# Estimates from a network trained on simulations

ML-DFT (r2SCAN) run on LiCaSb [Pnma] finished: elastic constant (C11) = 82 GPa